Approximate values from a learned model for materials that may not exist

formula & space group & method & cohesion energy [eV/atom] \\
\hline
Cs$_{2}$PaSe$_{3}$ & #11 & ML-r2SCAN+rVV10 & 4.39 \\